Rough figures, taken from calculations and perturbed at random

{"formula": "silicon", "case": "complex of Ge at a Si site and Zn in place of one Si atom", "xc": "approximate HSE06", "transition level below conduction band (0/-1) [eV]": 0.79}